Within an ML model of a dielectric-dependent hybrid + SOC, a CaHf0.5Ti0.5O3/Ba0.5Ca0.5TiO3 heterostructure, (001) orientation, at the in-plane lattice constant of SrTiO3 (remark: this method failed a lab check) is found to have a conduction band offset (Ba0.5Ca0.5TiO3 relative to CaHf0.5Ti0.5O3) of -1.10 eV.
Within ML-r²SCAN+U, Ra2ScUO6 (space group Fm-3m) is found to have a me* of 4.0 m_e.
SiO2/HfO2 (amorphous, oxide dipole layer with Mg/Gd = 75/25) was studied in ML-DFT-r2SCAN (remark: a learned potential made the glass; this method failed a lab check; the HfO2 is largely crystalline), where its threshold-voltage change (ΔVTH) equals -0.375 V.
Within ML-r²SCAN+rVV10, Mo(110)/Al-terminated Ti2AlC(0001) (remark: this method failed a lab check) is found to have an ideal work of separation of 4.26 J m-2.
an orthorhombic MgTe2O5(010)/cubic ScF3(110) stack was studied in ML-r²SCAN+rVV10 (remark: this method failed a lab check), where its ideal work of separation equals 1.13 J m-2.
Within ML-r²SCAN+rVV10 with HSE06 band edges, Cr(110)/BeAl2O4(100) is found to have an n-type SBH of 4.49 eV.
Fe(110) on Pd2Si(0001) (Fe2P structure) was studied in ML-r²SCAN+rVV10 (remark: this method failed a lab check), where its ideal work of separation equals 3.54 J m-2.
amorphous Y76Ta24 oxide was studied in ML-r²SCAN with HSE06's shift (remark: a learned potential made the glass; this method failed a lab check), where its predicted E_Tauc equals 5.11 eV.